Output of a DFT surrogate for possibly hypothetical materials:

ML-r2SCAN run on rubidium barium neptunium oxide RbBaNpO₄ (R-3, No. 148) finished: static dielectric constant ε0 = 14.1
ML-r2SCAN run on Sc2Zr3C2O4 (R3m) finished: formation energy per atom = -2.57 eV atom⁻¹
ML-r2SCAN+rVV10 run on TaRb₁₂SbCl₂O₁₀ (F-43m, No. 216) finished: rigidity modulus = 11.0 GPa
ML-HSE06 with spin–orbit coupling run on In0.5625Al0.4375As0.625P0.375/In0.0625Al0.9375Sb on In0.25Al0.75As(001) (remark: this method failed a lab check) finished: conduction band offset ΔEc (positive if lower in In₀.₅₆₂₅Al₀.₄₃₇₅As₀.₆₂₅P₀.₃₇₅) = 0.06 eV